Machine-learning estimates, not calculations

MgCu2(100)/MgAg(100) / estimated r2SCAN+rVV10 / interface separation energy 2.29 J/m^2
InTe(111)/Pt2B(0001) / estimated r2SCAN+rVV10 / interface separation energy 2.26 J/m^2
Ba2MgWO6(100)/cubic CdS(100) / estimated r2SCAN+rVV10 / interface separation energy 1.14 J/m^2
Nb2B3(010)/CaTi2O4(010) / estimated r2SCAN+rVV10 / interface separation energy 3.79 J/m^2